Machine-learning estimates, not calculations

Formula  Method  Remark  Interfacial work of separation [J/m^2]
LaScO3(100) [Pnma] covered by CoB(210) [Pnma]  surrogate r2SCAN+rVV10  this method failed a lab check: work of separation  1.44
Pnma SrNbO3(010) on Pnma MgB4(001)  surrogate r2SCAN+rVV10  this method failed a lab check: work of separation  2.25
Ni(110) [Fm-3m] covered by SrSn(010) [Cmcm]  surrogate r2SCAN+rVV10  -  1.99
LiF(100) [Fm-3m] covered by Cu2WS4(001) [I-42m]  surrogate r2SCAN+rVV10  -  0.2
AuBr(001) [P4_2/ncm] covered by Sr2Nb5O9(001) [P4/mmm]  surrogate r2SCAN+rVV10  this method failed a lab check: work of separation  0.96
CaTi2O4(010) [Cmcm] covered by V(100) [Im-3m]  surrogate r2SCAN+rVV10  -  3.24
NdTe(100) [Fm-3m] covered by LiGa(111) [Fd-3m]  surrogate r2SCAN+rVV10  -  0.82
LaBr3(11-20) [P6_3/m] covered by Ti2AlC(0001) [P6_3/mmc]  surrogate r2SCAN+rVV10  this method failed a lab check: work of separation  1.18
MgTe2O5(001) [Pbcn] covered by HfTe2(0001) [P-3m1]  surrogate r2SCAN+rVV10  this method failed a lab check: work of separation  0.24
SnO2(100) [P4_2/mnm] covered by NbAs2(001) [C2/m]  surrogate r2SCAN+rVV10  this method failed a lab check: work of separation  2.82
PdHg(111) [P4/mmm] covered by TaSi2(10-10) [P6_422]  surrogate r2SCAN+rVV10  -  3.07
GeTe(110) [Fm-3m] covered by Cs2PtCl6(110) [Fm-3m]  surrogate r2SCAN+rVV10  -  0.24
SrTe(100) [Fm-3m] covered by TmMg(100) [Pm-3m]  surrogate r2SCAN+rVV10  this method failed a lab check: work of separation  0.92
PdCoO2(01-12) [R-3m] covered by NbB2(0001) [P6/mmm]  surrogate r2SCAN+rVV10  -  3.98
NbRh3(110) [Pm-3m] covered by YB12(110) [Fm-3m]  surrogate r2SCAN+rVV10  -  4.89
Cmcm DyCl3(010) on I-42m Cu2CdSnTe4(101)  surrogate r2SCAN+rVV10  -  0.21
TiO2(101) [P4_2/mnm] covered by IrO2(100) [P4_2/mnm]  surrogate r2SCAN+rVV10  this method failed a lab check: work of separation  2.85
RuAs2(101) [Pnnm] covered by TbTe(100) [Fm-3m]  surrogate r2SCAN+rVV10  this method failed a lab check: work of separation  1.78
Cmcm LaRh(010) on F-43m GaAs(110)  surrogate r2SCAN+rVV10  this method failed a lab check: work of separation  1.37
P-3m1 SrZn2As2(10-11) on Pm-3m Mg3NF3(100)  surrogate r2SCAN+rVV10  -  0.68
RuO2(110) [P4_2/mnm] covered by CoAl(100) [Pm-3m]  surrogate r2SCAN+rVV10  -  3.71
TiH2(112) [I4/mmm] covered by NiAs(10-10) [P6_3/mmc]  surrogate r2SCAN+rVV10  -  1.8
MgGeAs2(110) [I-42d] covered by TiSi2(010) [Fddd]  surrogate r2SCAN+rVV10  this method failed a lab check: work of separation  1.52
AlGaN2(110) [Pmc2_1] [wurtzite (10-10)] covered by Cu2CdSiS4(110) [Pmn2_1]  surrogate r2SCAN+rVV10  -  0.82
KErS2(10-14) [R-3m] covered by GaSb(110) [F-43m]  surrogate r2SCAN+rVV10  -  0.41
P63/mmc AlTi4N3(0001) on P63/m Si3N4(10-10)  surrogate r2SCAN+rVV10  this method failed a lab check: work of separation  4.11
ZrNi3(10-10) [P6_3/mmc] covered by Au(111) [Fm-3m]  surrogate r2SCAN+rVV10  -  3.32
Ir(001)/YSi(111)  surrogate r2SCAN+rVV10  this method has passed no lab check, and failed one on pairs that react  4.49
I4/mmm WSi2(110) on F-43m GaSb(111)B  surrogate r2SCAN+rVV10  this method failed a lab check: work of separation  2.01
LiBr(100) [Fm-3m] covered by InGaSb2(001) [P-4m2] [zincblende (100)]  surrogate r2SCAN+rVV10  -  0.3
P-31c Ti3O(0001) on Pm-3m HoHg(100)  surrogate r2SCAN+rVV10  -  3.33
In2S3(001) [I4_1/amd] covered by TaP(001) [I4_1md]  surrogate r2SCAN+rVV10  this method failed a lab check: work of separation  2.79